Estimates, from a fitted model

Columns: ML-estimated fundamental band gap [electron volts]; ML-estimated coefficient of thermal conductivity [W/(m K)]; ML-estimated compression modulus [gigapascals]; ML-estimated melting point [K]
Mg0.71Fe0.29O | 3.2, 9.2, 159, 2200
CsSnBr0.35Cl2.65 | 2.6, 0.60, 19.9, 640
As3 Cl33 K2 Mn1 Ti3 | 2.2, 0.87, 10.1, 390
Nd1 Pd1 Sb1 | 0.37, 1.62, 86, 1700
Pt0.8Pd0.2S | 0.9, 13.9, 127, 1500
NaInS1.2Se0.8 (R-3m, rhombohedral) | 2.6, 1.62, 46.7, 1200
Bi1 Na1 O1 Se1 | 1.1, 0.92, 49.1, 1100
Ga0.99In0.01Sb | 0.68, 19.8, 56, 950
Ru5.6Ge1.4PtO16 | 0.64, 9.4, 262, 1600
Dy6 Fe2 S14 Si1 | 1.3, 1.32, 75, 1600
Pt0.2Ni0.8O | 2.8, 14.1, 197, 1900
Ag1 O13 W5 | 1.7, 4.21, 185, 1500
SnSi0.8Ir0.2O4 | 3.2, 8.9, 169, 1700
Cs3 Mn1 N3 Sr1 (R-3, rhombohedral) | 0.78, 1.17, 23.4, 930
Fe1 H15 I3 In5 | 2.8, 1.39, 13.9, 440
CuGa0.26Cr0.74O2 (R-3m, rhombohedral) | 3.0, 3.84, 164, 1900
Ba4 Gd4 In2 S13 | 2.7, 0.87, 57, 1600
Na0.04Cs0.96NbSe2O7 | 4.0, 1.22, 28.9, 1100
RuSe0.12S1.88 | 1.3, 14.3, 185, 1800
Zn0.34Cd0.66S | 2.7, 5.5, 65, 1600
SrNdGe2S6 | 2.5, 0.90, 48.5, 1300
Gd1 O3 Ru1 | 0.73, 4.48, 183, 1900
ScNb0.04Ta1.96NO5 | 2.7, 3.02, 208, 2100
Cs1 O8 P1 S2 | 7.4, 1.58, 19.1, 680
Sr2ZnTe0.97W0.03O6 | 4.1, 2.47, 143, 1800
TbSc0.9Ga0.1O3 | 5.6, 2.50, 179, 2300
LiBa2Al0.95Ga0.05S4 (P21/m, monoclinic) | 3.8, 1.31, 45.4, 1700
Al1 I3 O9 | 4.3, 1.58, 37.1, 760
Na2Mn3Tl2Zn2O7 | 2.1, 1.81, 67, 1200
Ga1.23Fe0.77O3 | 2.5, 7.6, 200, 1800
NaIn0.89Fe0.11O2 | 3.0, 4.25, 110, 1700
Ba3 Cl1 O10 V3 | 3.0, 1.74, 49.6, 1400